Machine-learning estimates, not calculations

Calculations on AgMg(110) on ZrN(001) (rock salt structure) with ML-r2SCAN+rVV10 (remark: this method has passed no lab check, and failed one on pairs that react) yield an ideal work of separation of 1.5 J/m2.

Calculations on P-3m1 SiTe2(01-11) on Pnma Ca2Ge(001) with ML-r2SCAN+rVV10 (remark: this method failed a lab check: work of separation) yield an ideal work of separation of 1.2 J/m2.

With ML-r2SCAN+rVV10, we obtain for a film of ZrTe$_2$(0001) (P$\bar{3}$m1) on K$_2$PdCl$_6$(111) (Fm$\bar{3}$m) (remark: this method failed a lab check: work of separation) an ideal work of separation of 0.2 J/m2.

With ML-r2SCAN+rVV10, we obtain for Pm-3m LaB6(111) on Cmcm SnSe(010) (remark: this method failed a lab check: work of separation) an ideal work of separation of 0.6 J/m2.